# Learned estimates of DFT results (not calculations)

ML-DD-r2SCANH with spin-orbit coupling predicts that AgBi2SbS2O10 (space group P-1) has a predicted band gap of 4.51 eV.
ML-HSE gives C₄H₈Br₂O₂Sn (space group P2₁/c, no. 14) a predicted band gap of 4.56 eV.
ML-HSE predicts that Zr14CrSi2Se7N18 (space group P212121) has a predicted band gap of 0.96 eV.
ML-HSE predicts that CoGa₈Ho₂ (space group P4/mmm, no. 123) (remark: 4f levels left out) has a predicted band gap of 0.00 eV.
ML-DD-RSH-CAM with spin-orbit coupling predicts that H₄LiNa₂Rb (space group Cmcm, no. 63) has a predicted band gap of 6.34 eV.
ML-HSE predicts that Al₂PoSi (space group P3̄m1, no. 164) has a predicted band gap of 0.56 eV.
ML-HSE gives Cl₂F₈Sr (space group I422, no. 97) a predicted band gap of 5.42 eV.
ML-HSE predicts that EuN₄Pu₂ (space group Fd3̄m, no. 227) has a predicted band gap of 0.00 eV.
ML-HSE predicts that IO₆Pb₂Rb (space group P2₁/c, no. 14) has a predicted band gap of 4.17 eV.
ML-HSE gives Ca2NBr (space group R-3m) a predicted band gap of 3.42 eV.
ML-HSE gives FGe₄Na₅Nd₄O₁₆ (space group I4̄, no. 82) (remark: 4f levels left out) a predicted band gap of 5.67 eV.
ML-PBE0 predicts that MoO₆PaSr (space group P3̄1c, no. 163) has a predicted band gap of 2.39 eV.
ML-HSE predicts that C₂₀H₂₂GaN₄O₈ (space group P1̄, no. 2) has a predicted band gap of 3.85 eV.
ML-HSE predicts that NaHoS2 (space group R-3m) (remark: 4f levels left out) has a predicted band gap of 3.22 eV.
ML-HSE06+D3 gives F₂Zn (space group Ibam, no. 72) a predicted band gap of 6.25 eV.
ML-HSE predicts that Co₂Cs₃I₈ (space group R3̄m, no. 166) has a predicted band gap of 0.00 eV.
ML-HSE gives As₃BiLiS₅Sn₆ (space group R3, no. 146) a predicted band gap of 0.00 eV.
ML-HSE gives I₆K₂LaRb (space group Imma, no. 74) a predicted band gap of 4.36 eV.
ML-HSE predicts that C₅H₁₁N₃S (space group P2₁/c, no. 14) has a predicted band gap of 4.68 eV.
ML-HSE gives Br₂₁Cl₆HoMn₇Na₁₀ (space group Cc, no. 9) (remark: 4f levels left out) a predicted band gap of 4.66 eV.
ML-GW (G0W0 from r2SCAN) gives BaLaMgNbO₆ (space group P1̄, no. 2) a predicted band gap of 5.56 eV.
ML-HSE predicts that Ba₃Bi₄Sn₄ (space group Immm, no. 71) has a predicted band gap of 0.00 eV.
ML-DD-RSH-CAM with spin-orbit coupling predicts that Cd₂K₂MgOTe₇ (space group Fdd2, no. 43) has a predicted band gap of 1.59 eV.
ML-HSE predicts that Na2AgPS4 (space group Pmn21) has a predicted band gap of 3.20 eV.
ML-GW (G0W0 from r2SCAN) gives SrSc2(SO3)4 (space group P-1) a predicted band gap of 7.09 eV.
ML-HSE predicts that Na₅Se₄Tl (space group P2₁/m, no. 11) has a predicted band gap of 1.71 eV.
ML-HSE predicts that Mg2ZnWN4 (space group Pmn21) has a predicted band gap of 4.34 eV.
ML-HSE predicts that Cs3FeI3Br2F (space group Pc) has a predicted band gap of 2.33 eV.
ML-HSE06+D3 gives Br₆RuTe (space group P1̄, no. 2) a predicted band gap of 1.89 eV.
ML-HSE predicts that CuF₁₂NiSiZr (space group P3₁21, no. 152) has a predicted band gap of 4.68 eV.
ML-HSE predicts that AgGa₅S₈ (space group Pmma, no. 51) has a predicted band gap of 1.80 eV.
ML-HSE gives GdNaS₂₄Se₆Sn₂₈ (space group P1̄, no. 2) a predicted band gap of 1.29 eV.